A fitted model's guesses for possibly hypothetical materials (not calculations)

With ML-HSE06, we obtain for a (201)-oriented surface of Li2 Nb1 S4 V1 (Pna2_1) (from the bulk band edges) an IP of 4.64 eV.
Calculations on the La0.5Y0.5Al0.75In0.25O3–SrHfO3 heterointerface, pseudomorphic on KTaO3(001) with an ML model of a dielectric-dependent hybrid+SOC (remark: this method failed a lab check) yield a conduction-band offset (SrHfO3 minus La0.5Y0.5Al0.75In0.25O3) of -0.57 eV.
With ML-r²SCAN, we obtain for Ga1 Mg1 Ni4 Pd3 (P-1) a formation energy per atom of -0.23 eV per atom.
With ML-r2SCAN+rVV10, we obtain for amorphous As27Ca20Se53 (remark: a learned potential made the glass) a material density of 4.24 g/cc.
With ML-r²SCAN, we obtain for In2Mn3Co7 (R3m) a predicted band gap of 0.00 eV.
Calculations on PbHfO3/SrSnO3 on Y0.5Bi0.5ScO3(001) with an ML model of a dielectric-dependent hybrid+SOC (remark: this method failed a lab check) yield a conduction-band offset (SrSnO3 minus PbHfO3) of -0.32 eV.
With ML-r²SCAN, we obtain for Ge1 Hf1 Sc2 W1 (P321) a predicted band gap of 0.00 eV.
With ML-r2SCAN+rVV10, we obtain for Au(100) on a Ba4Sb2O(001) substrate (remark: this method failed a lab check) a W_sep of 1.34 J/m2.
Calculations on interstitial O in Mg2SnO4 (Cmmm) (in the growth that favours it most) with ML-r2SCAN with HSE06 band edges (remark: further charges may be stable) yield a defect formation energy E^f for a mid-gap Fermi level of 2.87 eV.
With ML-r²SCAN, we obtain for Fr3NbF8 (I-42m) (remark: without LO-TO splitting) a highest-frequency Γ mode without LO–TO splitting of 624 cm⁻¹.
With ML-r2SCAN+rVV10, we obtain for a (103)-oriented surface of N3 Sn1 (P-4m2) a γ_surf of 0.29 J/m2.
Calculations on Mo3 Pd1 Pt4 Ti8 (C2/m) with ML-r²SCAN yield a formation energy per atom of -0.66 eV per atom.
With ML-r2SCAN with hybrid band edges, we obtain for the Si–amorphous BO1.09P0.27 interface (remark: a learned potential made the glass; this method failed a lab check) a ΔE_c (B1O1.09P0.27 relative to Si) of 3.28 eV.
Calculations on a (116)-oriented surface of Ag1 Au1 Si2 Y1 (I-4m2) with ML-RPBE yield a RPBE ΔE_ads(*O) of -1.18 eV.
Calculations on C6H20ZnN10 (Fmm2) with ML-r2SCAN+rVV10 yield a conduction-band effective mass of 2.9 m_e.
Calculations on a (01-1)-oriented surface of Li2 Mn1 O7 P2 (P-1) (from the bulk band edges) with ML-HSE06 yield an IP of 6.91 eV.
Calculations on the a-SiO2/a-HfO2 interface with Be–Sn oxide interlayer (cation ratio 50:50) with ML-r²SCAN (remark: a learned potential made the glass; this method failed a lab check; the HfO2 is largely crystalline) yield a threshold voltage shift ΔV_th of 0.024 V.
With ML-r²SCAN, we obtain for amorphous Ti62Hf16Nb13Si9 oxide (remark: a learned potential made the glass) a DC dielectric constant of 23.1.
Calculations on Zr3Co on amorphous HfO2 with ML-r²SCAN (remark: a learned potential made the glass; this method failed a lab check) yield an EWF of 3.49 eV.
Calculations on orthorhombic perovskite strontium plutonate with ML-r2SCAN+U+rVV10 yield a predicted band gap of 1.38 eV.
Calculations on the GaSb–In0.6875Ga0.3125P0.3125Sb0.6875 heterointerface, pseudomorphic on Al0.1875Ga0.8125Sb(001) with ML-HSE06+SOC (remark: this method failed a lab check) yield a valence-band offset (GaSb minus In0.6875Ga0.3125P0.3125Sb0.6875) of 0.11 eV.
Calculations on RbSrPO4 (rubidium strontium orthophosphate) (Pnma) with ML-r²SCAN yield a B_0 of 65 GPa.
Calculations on W(110) deposited on Ca-terminated CaZrO3(010) with ML-r2SCAN+rVV10 with HSE06 band edges yield an n-type barrier height of 1.24 eV.
Calculations on CaLaAgF6 (P3) with ML-r²SCAN yield a predicted band gap of 4.16 eV.
Calculations on TaMnPt2 (P4/mmm) with ML-r²SCAN yield a modulus of rigidity of 120 GPa.
Calculations on Ba1 Te7 Tl4 (P4/mbm) with ML-r2SCAN+rVV10 yield a formation energy per atom of -0.50 eV per atom.
With ML-RPBE, we obtain for the (110) surface of Pd3Ge2S2 (C2/m) a RPBE ΔE_ads(*N) of 1.35 eV.
With an ML model of a dielectric-dependent hybrid+SOC, we obtain for CaTiO3/PbHf0.25Ti0.75O3 on LaAlO3(001) (remark: this method failed a lab check) a valence-band offset (CaTiO3 minus PbHf0.25Ti0.75O3) of -1.32 eV.
With ML-r²SCAN, we obtain for a (0001)-oriented surface of C2 Pd1 Ta3 (R3m) a γ_surf of 1.62 J/m2.
Calculations on a (100)-oriented surface of Al1 C3 Ce3 (Pnma) with ML-r²SCAN yield a work function of 2.62 eV.
With ML-r²SCAN, we obtain for Ag4 Al1 I3 Se2 (I-4m2) an ε_elec from r2SCAN of 5.41.
With an ML model of a dielectric-dependent hybrid+SOC, we obtain for the BaxPb1−xTiO3 (x = 0.5)–AgTaO3 heterointerface, pseudomorphic on BaHf0.25Ti0.75O3(001) (remark: this method failed a lab check) a conduction-band offset (AgTaO3 minus Ba0.5Pb0.5TiO3) of 0.39 eV.